These calculated values have been blurred a little, so none is exact.

Q: What is the approximate HSE06 segregation energy from bulk GaAs for Se in place of As at the interface of Al0.5Ga0.5As on GaAs(001) (1.56×10¹⁴ per cm²)? A: about -0.02 eV.
Q: What is the approximate r²SCAN interfacial segregation energy (Ge bulk reference) for F as an interstitial at the interface of GaAs on Ge(001) (0.78×10¹⁴ per cm²)? A: -0.57 eV.
As for Pb in place of Ge or Si at the interface of Si0.75Ge0.25 on Si(001) (1.69×10¹⁴ per cm²) (remark: the alloy is an ordered stand-in), the segregation energy from bulk Si0.75Ge0.25 with approximate HSE06 comes out at about 0.0 eV.
If you need the segregation energy from bulk Si0.5Ge0.5 for Br in an interfacial interstitial site of the Si0.5Ge0.5/Si(110) heterostructure (impurity sheet density 1.19×10¹⁴ cm⁻²) (remark: another sort of site lies lower; the alloy is an ordered stand-in), approximate HSE06 gives about 0.08 eV.
